At the ML-r²SCAN+rVV10 level, cubic BaF2(110) covered by cubic Ag(100) (remark: this method failed a lab check) shows a work of separation per unit area of 0.40 J/m².

At the ML-r²SCAN+rVV10 level, Pca21 ZrO2(100) on Fm-3m TiN(100) (remark: this method failed a lab check) shows a work of separation per unit area of 2.15 J/m².